Learned estimates of DFT results (not simulated directly):

According to ML-r²SCAN, PtRh3Al2 (space group P-3) has an electronic density of states at the Fermi level N(E_F) of 0.569 per eV per atom. According to ML-r²SCAN, La3Cr3Co3IrSe8 (space group Cc) has a R at the reflectance dip of 33.2 %. At the ML-r²SCAN level, a (0 1 0) slab of AsMg2NdO6 (space group No. 14) shows a direction-averaged surface stress (tensile positive) of 0.48 N/m. According to ML-r²SCAN, Na2SO4 (space group Fddd) has an average phonon wavenumber of 436 cm-1.